| Compound | Space group | Theory | Electronic permittivity by r2SCAN |
|---|---|---|---|
| CsAl3HgO6 | P6_3/m | ML-r²SCAN | 3.32 |